Predictions of a model fitted to DFT for possibly hypothetical materials

ML-DFT-r2SCAN run on NbV2Ir2 (R-3m) finished: width of the hyperbolic region = 0.00 eV
ML-r2SCAN+rVV10 shifted to the HSE06 gap run on CsInCl2F2 (P4/mmm) finished: no(589 nm) = 1.6
ML-DFT-r2SCAN run on La2Pt6GeB (R-3m) finished: figure of merit ρλ along the optimal transport axis = 18 ×10⁻¹⁶ Ω m²
ML-DFT-r2SCAN run on Zn2IrGe2 (P4/mbm) finished: cohesive energy Ec including the spin-orbit interaction = 3.5 eV/atom
ML-r2SCAN+rVV10 run on Pd2CoSe6 (C2/m) finished: reflectance (λ = 550 nm) = 52 %
ML-DFT-HSE06 run on vacancy-ordered double perovskite cesium hexaiodoplatinate(IV), (110) face, from the bulk band edges finished: CBM depth below vacuum = 5.2 eV
ML-DFT-r2SCAN run on TiNi2Au (Fm-3m) finished: mean imaginary part of the interband dielectric function from 800 to 2500 nm = 27
ML-DFT-r2SCAN run on Ga6Ca2HfN (Fm-3m) finished: σ_abs/V for a small spherical nanoparticle in water at λ = 400–700 nm = 13 μm²/μm³
ML-DFT-r2SCAN run on SrPt6P2 (Pc) finished: crystal binding energy relative to isolated atoms = 5.5 eV/atom
ML-DFT-r2SCAN run on Al7Mn2Sn (I4/mmm) finished: Debye characteristic temperature = 469 K
ML-DFT-r2SCAN run on In8Te2AsPd15 (P21/m) finished: worst-axis resistivity scaling figure of merit ρ0 × λ = 49 ×10⁻¹⁶ Ω m²
ML-DFT-r2SCAN run on Eu2Rh12P7 (Cm) finished: elastic stiffness constant C33 = 283 GPa
ML-r2SCAN+U run on KNaMnCr2O6 (C2/m) finished: Poisson's ratio (μ) = 0.25
ML-DFT-r2SCAN run on Ba3Pt6AuB2 (R-3m) finished: crystal binding energy relative to isolated atoms = 5.4 eV/atom
ML-DFT-r2SCAN run on CsTl2Li4B7O14 (P-1) finished: ΔE(VB1–VB2) = 0.01 eV
ML-r2SCAN shifted to the HSE06 gap run on K3NaCa2Sn3S10 (C2/m) finished: photon energy hν at the 1 per micron onset of direct absorption = 3.1 eV
ML-r2SCAN+rVV10 run on Y2Sn2Se5 (C2/m) finished: crystal binding energy relative to isolated atoms = 4.6 eV/atom
ML-r2SCAN with HSE06's shift run on (GeO2)0.61(HfO2)0.39 glass (remark: a learned potential made the glass; this method failed a lab check) finished: n at 633 nm = 1.85
ML-r2SCAN+rVV10 run on Sc4Bi12Te12Se3S9 (P-1), at 300 K finished: heat-capacity-weighted anharmonic phonon linewidth as a percentage of frequency = 3.8
ML-DFT-r2SCAN run on Ag3Cr2Ni (P4/mmm) finished: interband ε2 at 5 eV = 5.3
ML-DFT-r2SCAN run on AuPt (Pnma), (001) surface finished: azimuthally averaged tensile surface stress = 2.0 N/m
ML-r2SCAN+rVV10 shifted to the HSE06 gap run on strontium nitride hydride (P-3m1) finished: index of refraction for c-polarized light (589 nm) = 2.4
ML-r2SCAN+rVV10 shifted to the HSE06 gap run on C6H7CdI2NO (P-1) finished: long-wavelength birefringence = 0.21
ML-DFT-r2SCAN run on RaZnOSe (P63mc) finished: IR intensity of the most intense mode = 714 km/mol